{"compound": "KBa7Bi2SbTe3", "space_group": "P21/m", "method": "ML-r2SCAN+rVV10", "valence-band hole effective mass [m0]": 1.4}
{"compound": "Li12MnO7", "space_group": "C2", "method": "ML-r2SCAN+U", "valence-band hole effective mass [m0]": 19}
{"compound": "C5H6OS", "space_group": "P212121", "method": "ML-r2SCAN+rVV10", "valence-band hole effective mass [m0]": 6}
{"compound": "Sn6H4Br2O2S", "space_group": "P21/c", "method": "ML-r2SCAN+rVV10", "valence-band hole effective mass [m0]": 1.1}
{"compound": "SrCr2O(PO4)2", "space_group": "C2/c", "method": "ML-r2SCAN+U", "valence-band hole effective mass [m0]": 8}
{"compound": "MgB4Sb4S", "space_group": "R3m", "method": "ML-r2SCAN+rVV10", "valence-band hole effective mass [m0]": 0.3}
{"compound": "K2PdU3O12", "space_group": "R-3m", "method": "ML-DFT (r2SCAN)", "valence-band hole effective mass [m0]": 2.8}
{"compound": "K4MgI6", "space_group": "Amm2", "method": "ML-r2SCAN+rVV10", "valence-band hole effective mass [m0]": 2.6}
{"compound": "Ba2BAsO6", "space_group": "C2/m", "method": "ML-DFT (r2SCAN)", "valence-band hole effective mass [m0]": 3.0}
{"compound": "Cs7NaTlSeBr12", "space_group": "P-1", "method": "ML-r2SCAN+rVV10", "valence-band hole effective mass [m0]": 10}
{"compound": "C20H14ClNO2", "space_group": "P-1", "method": "ML-r2SCAN+rVV10", "valence-band hole effective mass [m0]": 9}
{"compound": "Ca2B2O5", "space_group": "P-1", "method": "ML-DFT (r2SCAN)", "valence-band hole effective mass [m0]": 5}